Predictions of a model fitted to DFT for materials that may not exist:

Ni(111) on C(111) (diamond structure) / ML-r²SCAN+rVV10 with HSE06 band edges / electron barrier 3.97 eV